Estimated by a model fitted to DFT

{"compound": "monoclinic Ta2Te3(20-1)/hexagonal Co(0001) interface", "method": "ML-r²SCAN+rVV10", "interface separation energy [J/m²]": 1.09}
{"compound": "Pm-3m NbRh3(110) on F-43m ThNiSn(110)", "method": "ML-r²SCAN+rVV10", "remark": "this method failed a lab check: work of separation", "interface separation energy [J/m²]": 3.81}